# ML estimates (not calculations)

ML-r2SCAN run on Hf2O(NbO4)2 (C2/m), temperature: 300 K finished: isotopically pure κph = 6.1 W/m-K
ML-r2SCAN run on Hf12C7N (P1) finished: formation energy = -0.99 eV atom⁻¹
ML-r2SCAN run on Bi3Ca2Ta3O14 (R-3m) finished: predicted energy band gap = 2.83 eV
ML-r2SCAN+rVV10 run on Hg2GeO4 (I-4), (110) surface plane finished: surface energy = 0.80 J/m2